Machine-learning estimates, not calculations

Compound  System  Method  Remark  Transition level above valence band (+1/0) [eV]
ferroelectric orthorhombic HfO₂  F_O–Lu_Hf  estimated HSE06  shallow levels aren't counted  0.4